| Compound | Space group | Theory | Predicted band gap Eg [eV] |
|---|---|---|---|
| NaTl2AgSe4 | I-4 | ML-HSE06 | 0.62 |